Machine-learning estimates, not calculations

* ZrIr3(111) [Pm-3m] on a ruthenium aluminide (100) [Pm-3m] substrate: ML-r2SCAN+rVV10 work of separation W_sep 5 J/m²
* calcium(111) [Fm-3m] on an YCu5(0001) [P6/mmm] substrate: ML-r2SCAN+rVV10 work of separation W_sep 2.2 J/m²
* film of cerium(001) on rock salt-type hafnium carbide (110): ML-r2SCAN+rVV10 (remark: this method has passed no lab check, and failed one on pairs that react) work of separation W_sep 3.9 J/m²
* tantalum disilicide (0001) [P6422] on a LaMg(110) [Pm-3m] substrate: ML-r2SCAN+rVV10 work of separation W_sep 2.8 J/m²
* R-3m RbLuSe2(10-14) on Pcca BiGaO3(001): ML-r2SCAN+rVV10 work of separation W_sep 0.7 J/m²
* scandium antimonide (100) [Fm-3m] on a bismuth selenide (0001) [R-3m] substrate: ML-r2SCAN+rVV10 (remark: this method failed a lab check: work of separation) work of separation W_sep 0.3 J/m²
* TaNi3(001) [Pmmn] on a cobalt(111) [Fm-3m] substrate: ML-r2SCAN+rVV10 work of separation W_sep 4.6 J/m²
* I4/m Ti5Se4(100) on Im-3m Mo(100): ML-r2SCAN+rVV10 work of separation W_sep 2.7 J/m²
* Fm-3m Pb(110) on C2/m Ni3Sn4(100): ML-r2SCAN+rVV10 work of separation W_sep 2 J/m²
* cadmium selenide (110) [F-43m] on a bismuth diselenide (100) [C2/m] substrate: ML-r2SCAN+rVV10 work of separation W_sep 0.7 J/m²
* Pnma SrRuO3(010) on Pm-3m BaSnO3(110): ML-r2SCAN+rVV10 (remark: this method failed a lab check: work of separation) work of separation W_sep 1.6 J/m²
* Immm Na2PtO2(011) on Ibam SiSe2(110): ML-r2SCAN+rVV10 work of separation W_sep 0.4 J/m²